Learned estimates of DFT results for possibly hypothetical materials (not first-principles results).

| Formula | Space group | Case | Theory | Remark | E_form (mid-gap Fermi level, growth conditions favoring the defect) [eV] |
|---|---|---|---|---|---|
| ordered CdTe0.5Se0.5 | P-4m2 | C_Te defect | an ML model of the study of a defect (r2SCAN+rVV10, against HSE06's band edges) | further charges may be stable | 4.5 |
| Na3Li4Ag2As3 | Cc | N_i defect | an ML model of the study of a defect (r2SCAN+rVV10, against HSE06's band edges) | further charges may be stable | 2.7 |